Surrogate-model predictions

1. GeO2 (P3121), Mn interstitial with charge +3, α-quartz: ML-estimated HSE06 long-range migration barrier 0.35 eV
2. Al2O3, +3 state of interstitially diffusing Y, corundum: ML-predicted r2SCAN kinetic barrier to long-range diffusion 3.87 eV
3. Y2O3 (Ia-3), As hopping via vacancies, bixbyite, on O's site, paired with a vacancy of O, charge +1: surrogate r2SCAN migration energy 2.22 eV
4. BN (P63/mmc), Ru(i)(+2), hexagonal: ML-predicted HSE06 rate-limiting migration barrier 0.88 eV
5. SiC (P63mc), Ru_C–V_C complex in charge state -2, 4H: estimated HSE06 hopping barrier for long-range diffusion 4.01 eV
6. ZrO2 (P42/nmc), Ti hopping via vacancies, tetragonal, on Zr's site, paired with a vacancy of Zr, charge -4: surrogate r2SCAN migration barrier 2.94 eV
7. YF3 (Pnma), interstitial Ta atom, q = +3, orthorhombic: ML-estimated r2SCAN hopping barrier for long-range diffusion 1.91 eV
8. Rh (Fm-3m), diffusing F interstitials, fcc: estimated r2SCAN long-range migration barrier 0.85 eV
9. GaP (F-43m), C hopping via vacancies, zinc-blende, on P's site, paired with a vacancy of P, charge -2: surrogate HSE06 hopping barrier for long-range diffusion 2.71 eV
10. zinc-blende ZnSe, substitutional Si on the Zn sublattice diffusing with a Zn vacancy carrying total charge -2: ML-predicted r2SCAN diffusion barrier 1.6 eV
11. AlAs (F-43m), migration of interstitial Ga, zinc-blende, charge -1: estimated r2SCAN activation energy for migration 1.04 eV
12. CdTe, diffusing Ti interstitials with charge +1, zinc-blende: surrogate r2SCAN diffusion barrier 1.07 eV
13. HfSiO4, Mn(i), q = 0, zircon-type: estimated HSE06 diffusion barrier 0.56 eV
14. cuprite Cu2O, mobile interstitial As with charge -1: ML-r2SCAN migration enthalpy 0.63 eV
15. TiO2, mobile interstitial Hf in the +2 charge state, rutile: ML-estimated r2SCAN energy barrier for diffusion (excluding formation) 1.84 eV
16. SnO (P4/nmm), interstitial Ta diffusion, tetragonal, charge +5: ML-predicted HSE06 activation energy for migration 1.46 eV
17. LaAlO3, Fe_int, q = +3, rhombohedral: ML-HSE06 long-range migration barrier 1.56 eV
18. ZrSiO4 (I41/amd), Ge migration by the interstitial mechanism, zircon-type, charge +2: ML-r2SCAN long-range migration barrier 0.71 eV
19. polar orthorhombic HfO2, interstitial Fe atom carrying total charge +2: ML-predicted r2SCAN long-range migration barrier 2.68 eV
20. bixbyite In2O3, 0 state of Fe atom at an interstitial site: ML-HSE06 diffusion barrier 0.82 eV
21. SrTiO3 (I4/mcm), Ga migration by the interstitial mechanism, tetragonal, charge +1: ML-HSE06 migration enthalpy 0.97 eV
22. HfZrO4, interstitial As atoms in the +3 charge state, ordered ferroelectric: ML-predicted HSE06 rate-limiting migration barrier 2.19 eV
23. TiC, Ga_C–V_C complex, rock-salt: ML-estimated r2SCAN rate-limiting migration barrier 4.88 eV
24. Ge (Fd-3m), migration of interstitial Ti, diamond-cubic, charge +3: estimated r2SCAN hopping barrier for long-range diffusion 1.15 eV